These calculated values have been blurred a little, so none is exact.

Entry for vacancy-assisted diffusion of substitutional Zn on Ni sites in fluorite-type nickel disilicide (remark: In r2SCAN the search met a form with two or more host atoms on other elements' sites, 3.2 eV under the path's top): approximate DFT-r2SCAN migration barrier for 3D diffusion = 3.7 eV.
Method: approximate r²SCAN (VASP, relaxed, spin orbit: False); property: energy change on segregation from the bulk; structure: In substituting for Si in plane 3 (site 2, 4 Si neighbors) at the a-Ti0.50Si0.50/Si interface, sample 11; value: about -1.53 eV.
In this work, the solute-vacancy binding energy (positive = attractive) for vacancy-assisted diffusion of substitutional Al on Nb sites in Nb (niobium) at the approximate DFT-r2SCAN level is about 0.32 eV.
For a vacancy–Nb defect pair (V_Hf–Nb_Hf) in monoclinic hafnium oxide (remark: Nb_Hf–v_Hf(-4) may not be converged; Nb_Hf–v_Hf(-5) may not be converged; Nb_Hf–v_Hf can rearrange into a lower defect; at or just beyond a band edge in HSE06), the (4−/5−) CTL above the VBM expected from approximate DFT-HSE06 is about 5.66 eV.
Approximate DFT-r2SCAN metastable (4+/3+) CTL above the VBM for C on O's site next to a vacancy of O in monoclinic HfO2 (P21/c): 1.58 eV.
The Ev(film) - Ev(substrate) obtained with approximate r²SCAN+rVV10 with HSE06 band edges for R-3m CuRhO2(01-12)/Cc Cu2SiS3(010) is about 0.08 eV.
With the approximate DFT-HSE06 functional, the pair binding energy (isolated defects minus complex) for neutral pair from neutral constituents for a vacancy–Zr defect pair (V_Ga–Zr_Ga) in β-gallium oxide (remark: Zr_Ga–v_Ga can rearrange into a lower defect; v_Ga can rearrange into a lower defect) works out to about 2.46 eV.
The Ec(top layer) - Ec(bottom layer) for a bilayer with WS2 on top of HgI2, according to approximate r²SCAN+rVV10 with HSE06 band edges, is about 0.13 eV.
The approximate DFT-r2SCAN data give the band offset shift (In0.25Ga0.75N − GaN) for P_N at the In0.25Ga0.75N/GaN(0001) interface (impurity sheet density 0.71×10¹⁴ cm⁻²) as about -0.1 eV.
For reference, the approximate r²SCAN+rVV10 with HSE06 band edges Ec(top layer) - Ec(bottom layer) for a bilayer with ZrS3 on top of Cu2WS4 is -0.51 eV.
